| Compound | Space group | Theory | Estimated Eg [eV] |
|---|---|---|---|
| trigonal MgCaTaO6 | P-31c, trigonal | ML-DFT-HSE06 | 0.00 |
| Ba(BrO3)2 | Pbam | ML-DFT-HSE06 | 5.86 |